Rough figures, taken from calculations and perturbed at random

Crystal & Space group & Case & Functional & Remark & Result \\
\hline
zinc-blende GaAs & F-43m & Sn_Ga-Te_As complex & approximate HSE06 & - & binding energy (positive if they attract) (between neutral defects) -0.24 eV \\
YOF & R-3m & interstitial Br diffusion, rhombohedral, charge +1 & approximate HSE06 & - & migration energy (in all three dimensions) 2.05 eV \\
2H-WS2 & P63/mmc & nitrogen replacing a sulfur atom & approximate HSE06 & - & ε(0/-1) − E_V 0.36 eV \\
HfO2 & Pca21 & aluminum on the hafnium site paired with tantalum on the hafnium site & approximate HSE06 & some electrons of Al_Hf–Ta_Hf(-3) may be the host's own & transition level above valence band (-2/-3) 5.22 eV \\
InGaZnO4 & P2/m & single N atom replacing O in the first coordination shell of substitutional Li on the Zn site, an ordered alloy & approximate HSE06 & - & binding energy for all-neutral constituents 0.14 eV \\
β-Si3N4 & - & magnesium in place of one silicon atom next to an extra, interstitial oxygen atom & approximate HSE06 & Mg_Si–O_i can rearrange into a lower defect & defect-pair binding energy for Mg_Si(-2) + O_i(0) → Mg_Si–O_i(-2) 0.74 eV \\
diamond cubic Si & Fd-3m & Au substituting for Si immediately neighbouring the Na interstitial & approximate HSE06 & at or just beyond a band edge in HSE06 & transition level above valence band (+2/+1) -0.19 eV \\
Hf0.5Zr0.5O2 in hafnia's polar orthorhombic form, with Hf and Zr in alternate (001) planes & - & W on Hf's site next to interstitial H & approximate HSE06 & some electrons of W_Hf–H_i(-5) may be the host's own; W_Hf–H_i(-5) may not be converged; the host may rearrange around W_Hf–H_i(-5); some electrons of W_Hf(-4) may be the host's own & complex binding energy for total charge -5 0.52 eV \\
low quartz (SiO2) & - & Zr on Si's site next to interstitial O & approximate HSE06 & - & charge-conserving binding energy for Zr_Si(0) + O_i(-1) → Zr_Si–O_i(-1) 0.59 eV \\
alpha-Al2O3 & - & Ga on Al's site next to Zr on Al's site & approximate HSE06 & - & E_B (neutral) -0.16 eV \\
bixbyite Y2O3 & - & 1NN complex of a single Y vacancy with an empty O lattice site & approximate HSE06 & - & fixed-charge binding energy (q = -2) 1.36 eV \\
rutile SnO2 & - & Zn on Sn's site next to Zn on Sn's site & approximate HSE06 & Zn_Sn–Zn_Sn(-4) may not be converged & ε(-3/-4) referenced to the valence band edge 2.99 eV \\